Estimated by a model fitted to DFT

Formula & Space group & System & Theory & Result \\
\hline
Si-I & - & Si vacancy paired with interstitial Na & ML-HSE06 & pair binding energy (v_Si(0) + Na_i(+1) → v_Si–Na_i(+1)) 0.53 eV \\
sapphire (Al2O3) & - & nearest-neighbour configuration of an extra O atom between lattice sites and Sn at a site normally held by Al & ML-predicted HSE06 & binding energy of the complex formed via Sn_Al(+1) + O_i(+1) → Sn_Al–O_i(+2) -0.35 eV \\
cubic GaAs & - & Br substituting for As paired with the In-on-Ga substitution at nearest-neighbour distance & ML-HSE06 & binding energy (positive if they attract) (Br_As(+2) + In_Ga(0) → Br_As–In_Ga(+2)) 0.09 eV \\
bixbyite In2O3 & - & nearest-neighbor pair of Sn at an In site and a Ca_In substitution & ML-HSE06 & reaction energy gain for Ca_In(0) + Sn_In(+1) → Ca_In–Sn_In(+1) 0.22 eV \\
wurtzite AlN & - & one Y atom in place of a host Al atom and the P_N substitutional defect side by side & surrogate HSE06 & binding energy (positive if they attract) (P_N(+3) + Y_Al(+1) → P_N–Y_Al(+4)) 1.19 eV \\
hexagonal La2O3 & P-3m1 & barium in place of one lanthanum atom next to a hydrogen atom at an interstitial site & surrogate HSE06 & reaction energy gain for Ba_La(0) + H_i(+1) → Ba_La–H_i(+1) 0.28 eV \\
rutile SnO2 & - & zinc replacing a tin atom beside hafnium replacing a tin atom & surrogate HSE06 & Fermi-level-dependent binding energy at the conduction band's bottom 0.31 eV \\
wurtzite BeO & P63mc & complex of As replacing an O atom and Fe replacing a Be atom & estimated HSE06 & charge-conserving binding energy for As_O(+2) + Fe_Be(+1) → As_O–Fe_Be(+3) 0.15 eV \\
cubic BN & - & nearest-neighbour configuration of one Ti atom in place of a host B atom and Cu substituting for B & estimated HSE06 & energy gain upon Cu_B(0) + Ti_B(+1) → Cu_B–Ti_B(+1) 0.68 eV \\
CuAu-I ordered InGaAs2 & P-4m2 & one O atom in an interstitial position as a nearest neighbour of Ca occupying one Ga site, an ordered alloy & surrogate HSE06 & neutral binding energy 0.23 eV \\
monoclinic HfO2 & P21/c & nearest-neighbour pair of the Li interstitial and a single N interstitial & ML-estimated HSE06 & binding energy (attraction positive) for Li_i(+1) + N_i(-3) → Li_i–N_i(-2) 1.29 eV \\
Hf0.5Zr0.5O2 in hafnia's polar orthorhombic form, with Hf and Zr in alternate (001) planes & - & 1NN complex of substitutional La on the Hf site with the Sc_Zr substitutional defect & estimated HSE06 & binding energy of the 0 complex 0.96 eV \\